The numbers that follow are not calculations or measurements: all are machine-learned estimates of what the specified method would give. Some random noise has been added.

Estimated r2SCAN puts the best-site segregation energy for As substituting for Si at the boundary between SiGe(001) and a film of amorphous Si0.6Ca0.4O1.16N0.29 (remark: an idealized interface; a learned potential made the glass) at -1.01 eV.
Result for the centre in monolayer WSe2 resulting from the capture of the W adatom by the Se monovacancy, estimated HSE06 level, neutral complex binding energy: about 1.62 eV.
The estimated HSE06 result for the defect-pair binding energy of the first-neighbour pair formed by Pd occupying one Zn site and the Al_Zn substitutional defect in zinc-blende ZnS (remark: all defects neutral) is about 1.5 eV.
The predicted segregation energy per dopant atom for one Zn atom in an interstitial position at the boundary between Si(001) and a film of Ca (remark: an idealized interface), using estimated r2SCAN, is -2.0 eV.
The estimated r2SCAN+rVV10 functional places the work of separation for Ir(001) on Y2O3(110) (bixbyite structure) with 1.4e15 P atoms per square centimetre between them (remark: this method failed a lab check: a work of adhesion's change between two substrates) at about 1.3 J/m2.
What does estimated HSE06 give for the defect binding energy (pair and separate parts all uncharged, positive means bound) of the nearest-neighbour configuration of the Zr_i defect and an interstitial vanadium atom in WS2 (P63/mmc)? 0.8 eV.
Result for interstitial Sc with one Mn atom in an interstitial position as its nearest neighbour in SnO2 (P42/mnm), estimated HSE06 level, pairing energy (isolated neutral defects minus neutral pair, positive if bound): 0.2 eV.
In the estimated r2SCAN+rVV10 description of In(101) on FeB-type TiSi(210) with an amount of Mn equivalent to 1/4 ML between them (remark: this method has passed no lab check, and failed one on pairs that react), the work of separation is 1.8 J/m2.
For the vanadium interstitial attached to a vacancy decorated with two B on adjacent substitutional sites in silicon, estimated HSE06 gives the interstitial binding energy (relative to the existing neutral cluster and a distant neutral interstitial, positive if bound) as 3.75 eV.
In the case of the H interstitial at the plane of contact between Nb3Ge and Si(001) (remark: an idealized interface), the interface segregation energy (lowest-energy interface site minus semiconductor bulk site) from estimated r2SCAN is about -1.61 eV.
